Estimated by a model fitted to DFT

[surrogate r2SCAN+rVV10] Au (111)/Al-terminated aluminium diboride-structured AlB2 (0001) interface (remark: this method has passed no lab check, and failed one on pairs that react): work of interfacial separation per unit area = 3.05 J/m²
[surrogate r2SCAN+rVV10] body-centered cubic Li (110)/fcc Cu (110) interface: interface separation energy = 2.21 J/m²
[surrogate r2SCAN+rVV10] R3m NiS(11-20) on P63/mmc Co(10-10): interface separation energy = 2.86 J/m²
[surrogate r2SCAN+rVV10] P4132 Nb3Al2C(110) on Fm-3m La(111): interface separation energy = 3.03 J/m²
[surrogate r2SCAN+rVV10] D03 LaMg3 (110)/cubic Nb3Ge (110) interface: interface separation energy = 2.83 J/m²
[surrogate r2SCAN+rVV10] hexagonal TaSi2 (10-11)/fcc Cu (110) interface: interface separation energy = 3.32 J/m²
[surrogate r2SCAN+rVV10] B1 MgO (100)/cubic PbTe (100) interface: interface separation energy = 0.38 J/m²
[surrogate r2SCAN+rVV10] cubic TiN (100)/tetragonal Nb4N5 (001) interface: interface separation energy = 3.85 J/m²
[surrogate r2SCAN+rVV10] CsCl-type PrMg (110)/cubic YPd3 (100) interface: interface separation energy = 3.27 J/m²
[surrogate r2SCAN+rVV10] cubic Laves phase HfMo2 (110)/orthorhombic RbO (001) interface (remark: this method failed a lab check: work of separation): interface separation energy = 0.44 J/m²
[surrogate r2SCAN+rVV10] A15 W (110)/chalcopyrite AgGaTe2 (110) interface (remark: this method failed a lab check: work of separation): interface separation energy = 2.37 J/m²
[surrogate r2SCAN+rVV10] Nb (110)/zabuyelite-structured Li2CO3 (001) interface (remark: this method failed a lab check: a work of adhesion's change between two substrates): work of interfacial separation per unit area = 0.48 J/m²